Estimates, from a fitted model

Each compound, then its ML-estimated refractive index
BAg(CN)$_{2}$ 1.8
Rb2SBr2O5 1.6
Tb$_{4}$Hf$_{3}$O$_{12}$ 2.0
Na$_{3}$SnF$_{6}$ 1.4
K$_{3}$MnVCO$_{7}$ 1.7
Sb$_{1.7}$Bi$_{0.3}$O$_{3}$ 2.3
N$_{2}$H$_{8}$SiCl$_{6}$ 1.6
Tm0.71Ho0.29PO4 1.7